Estimates for ideal, clean interfaces

Compound & Theory & Remark & Work of separation (WoS) [J m-2] \\
\hline
CuGaO$_{2}$(11-20) covered by rhombohedral Ga$_{2}$O$_{3}$(10-11) & ML-predicted r²SCAN+rVV10 & - & 1.78 \\
LaOF(100) covered by cubic CdS(110) & ML-predicted r²SCAN+rVV10 & - & 1.16 \\
MnO$_{2}$(100) covered by MoSi$_{2}$(101) & ML-predicted r²SCAN+rVV10 & this method failed a lab check: work of separation & 2.45 \\
Cu$_{2}$SnTe$_{3}$(101) covered by Ga(100) & ML-predicted r²SCAN+rVV10 & - & 0.95 \\
ScB$_{12}$(111) covered by TaN(10-10) [P-62m] & ML-predicted r²SCAN+rVV10 & - & 5.36 \\
hexagonal ZnS(10-10) covered by GaSe(0001) [P6$_{3}$/mmc] & ML-predicted r²SCAN+rVV10 & - & 0.26 \\
GaS(0001) covered by SiC$_{2}$N$_{4}$(110) & ML-predicted r²SCAN+rVV10 & - & 0.05 \\
P-6m2 NbN(10-10) on Pm-3n W(111) & ML-predicted r²SCAN+rVV10 & - & 4.09 \\
RuAl(110) covered by fcc Co(110) & ML-predicted r²SCAN+rVV10 & - & 4.26 \\
PbBrF(001) covered by cubic GeTe(100) & ML-predicted r²SCAN+rVV10 & - & 0.41 \\
hexagonal GaN(11-20) covered by InI(010) & ML-predicted r²SCAN+rVV10 & - & 0.63 \\
CsF(100) covered by CuAl(001) & ML-predicted r²SCAN+rVV10 & this method failed a lab check: work of separation & 0.57 \\
Fm-3m HoS(100) on P4/nmm BiOBr(001) & ML-predicted r²SCAN+rVV10 & this method failed a lab check: work of separation & 0.94 \\
Fm-3m Ac(100) on P6/mmm LaGa2(10-11) & ML-predicted r²SCAN+rVV10 & - & 1.82 \\
PdTe$_{2}$(0001) covered by AlB$_{2}$(0001) & ML-predicted r²SCAN+rVV10 & - & 1.28 \\
DyH$_{2}$(111) covered by ZrTe$_{2}$(0001) & ML-predicted r²SCAN+rVV10 & - & 0.98 \\